compound, theory, remark, electron barrier [eV]
La₄Rh₃ on GaN (0001̄), ML-r2SCAN with HSE06 band edges, this method failed a lab check, 1.15
Y₃Au₂ on AlN (0001̄), ML-r2SCAN with HSE06 band edges, this method failed a lab check, 2.12
Pd₂Ga on InAs (110), ML-r2SCAN with HSE06 band edges, this method failed a lab check, -0.37
Zr2Pd on c-BN(110), ML-r2SCAN with HSE06 band edges, this method failed a lab check, 3.20